Estimates for ideal, clean interfaces

Q: What does ML-estimated r²SCAN+rVV10 give for P63/mmc PdTe(10-10) on Fm-3m PbSe(100) (remark: this method failed a lab check: work of separation)?
A: The work of separation is 0.42 J/m².

Q: What does ML-estimated r²SCAN+rVV10 give for the V(110)/HfSiO4(101) (zircon structure) interface (remark: this method failed a lab check: a work of adhesion's change between two substrates)?
A: The work of separation is 2.03 J/m².

Q: What does ML-estimated r²SCAN+rVV10 give for Fm-3m Pd(110) on Pmn21 Cu2ZnSiS4(010) (remark: this method failed a lab check: work of separation)?
A: The work of separation is 1.6 J/m².

Task: estimate the ML-estimated r²SCAN+rVV10 result for Cmc21 Si2N2O(110) on Fdd2 PtF4(010).
Answer: work of separation 2.75 J/m²

Task: estimate the ML-estimated r²SCAN+rVV10 result for P21/c Pt5Se4(001) on Fm-3m NaCl(100) (remark: this method failed a lab check: work of separation).
Answer: work of separation 0.37 J/m²

Q: What does ML-estimated r²SCAN+rVV10 give for Fm-3m NiSi2(111) on P-31m CdAs2O6(10-11) (remark: this method failed a lab check: work of separation)?
A: The work of separation is 2.02 J/m².

Task: estimate the ML-estimated r²SCAN+rVV10 result for Fm-3m NaBr(100) on Pm-3m Ca3BiN(100).
Answer: work of separation 0.5 J/m²

Task: estimate the ML-estimated r²SCAN+rVV10 result for R32 Ni3Se2(11-20) on I-42m Cu2CdSiTe4(103) (remark: this method failed a lab check: work of separation).
Answer: work of separation 1.56 J/m²

Q: What does ML-estimated r²SCAN+rVV10 give for P6/mmm YSi2(10-11) on F-43m CuBr(111)A (remark: this method failed a lab check: work of separation)?
A: The work of separation is 0.95 J/m².

Task: estimate the ML-estimated r²SCAN+rVV10 result for the Ti(0001)/Bi2O3(010) (bismite structure) interface (remark: this method failed a lab check: a work of adhesion's change between two substrates).
Answer: work of separation 3.57 J/m²

Q: What does ML-estimated r²SCAN+rVV10 give for F-43m InAs(110) on Pnma YAlO3(100)?
A: The work of separation is 0.59 J/m².

Task: estimate the ML-estimated r²SCAN+rVV10 result for P21212 Pd7Se4(110) on I41/a SrMoO4(101) (remark: this method failed a lab check: work of separation).
Answer: work of separation 0.71 J/m²

Task: estimate the ML-estimated r²SCAN+rVV10 result for P-421c Pd4Se(001) on P21/m HfS3(001) (remark: this method failed a lab check: work of separation).
Answer: work of separation 1.17 J/m²

Task: estimate the ML-estimated r²SCAN+rVV10 result for P-6m2 GaSe(0001) on P-3m1 Ge2Sb2Te5(0001).
Answer: work of separation 0.22 J/m²

Q: What does ML-estimated r²SCAN+rVV10 give for Im-3m Mo(100) on I4/mmm Mn2Au(110)?
A: The work of separation is 3.36 J/m².

Q: What does ML-estimated r²SCAN+rVV10 give for P63/mmc V2AlC(10-10) on P-3m1 SrMg2As2(10-11) (remark: this method failed a lab check: work of separation)?
A: The work of separation is 1.04 J/m².